The numbers that follow are not calculations or measurements: all are machine-learned estimates of what the specified method would give. Some random noise has been added.

The neutral complex binding energy that surrogate HSE06 assigns to the defect formed when the O vacancy captures Zn at an interstitial site in Sc2O3 is 2.82 eV.
In surrogate HSE06, the pair binding energy (energy of the isolated neutral defects minus that of the neutral pair) associated with an extra Ti atom between lattice sites taken up by the B monovacancy in bulk hexagonal BN is 9.5 eV.
Within the surrogate HSE06 approximation, the complex binding energy (sum of the two neutral formation energies minus that of the neutral pair) for substitutional Zn immediately neighbouring interstitial Ti in diamond takes the value 6.5 eV.
Surrogate HSE06 defect-defect binding energy for one Cu atom in an interstitial position and the Pt interstitial side by side in ZnS (F-43m) (remark: all defects neutral): about 1.2 eV.
System: a complex of a single Br atom replacing O and the Al_i defect at nearest-neighbour separation in TiO2 (P42/mnm); functional: surrogate HSE06; complex binding energy (sum of the two neutral formation energies minus that of the neutral pair): about -0.9 eV.
Using surrogate HSE06, we find that the neutral-pair binding energy for the nearest-neighbour configuration of W occupying one In site and the Be-on-Ga substitution in InGaZnO4 (P2/m) is 1.3 eV.
At the surrogate HSE06 level, the defect-defect binding energy for the nearest-neighbour pair of Na at a site normally held by B and Cd on the B sublattice in BAs (F-43m) (remark: all defects neutral) is 0.51 eV.
The pair stabilization energy (energy saved by combining two neutral defects into a neutral complex) for the Al_Ga substitutional defect and a single Cr interstitial side by side in Ga2O3, according to surrogate HSE06, is 1.0 eV.
The entry for Fe at a site normally held by Ge directly beside the O vacancy in rutile GeO2 records the surrogate HSE06 neutral complex binding energy as 2.21 eV.
For substitutional Cl on the S site adjacent to F occupying one S site in zinc-blende ZnS, the pair stabilization energy (energy saved by combining two neutral defects into a neutral complex) expected from surrogate HSE06 is 0.6 eV.
For a complex of the Cr interstitial and a single Te atom replacing S at nearest-neighbour separation in bulk 2H-MoS2 (remark: all defects neutral), the pair binding energy at the surrogate HSE06 level of theory is 0.0 eV.
In this work, the binding energy for the nearest-neighbour configuration of an interstitial Fe atom and the Na_Hf substitutional defect in polar orthorhombic HfO2 (remark: all defects neutral) at the surrogate HSE06 level is 6.6 eV.
Density functional theory with surrogate HSE06 puts the pairing energy (isolated neutral defects minus neutral pair, positive if bound) for a defect pair in bulk 2H-WSe2 with Zr at a site normally held by W next to P occupying one Se site at -0.2 eV.
In surrogate HSE06, the pair binding energy (neutral charge states, negative if unbound) associated with one Sc atom in an interstitial position next to the H_S substitutional defect in bulk 2H-MoS2 is about 1.3 eV.
The surrogate HSE06 result for the binding energy of Ta occupying one Mo site adjacent to a single C interstitial in MoS2 (P63/mmc) (remark: all defects neutral) is 0.3 eV.
In the case of the Nb_i defect as a nearest neighbour of one Ag atom in place of a host Ga atom in Ga2O3 (C2/m), the neutral-pair binding energy from surrogate HSE06 is about 6.0 eV.
